Estimated by a model fitted to DFT

According to estimated r²SCAN+rVV10, the cubic Mo3Al2C(110)/tetragonal CaO2(001) interface (remark: this method failed a lab check: work of separation) has a W_sep of 6.36 J m-2.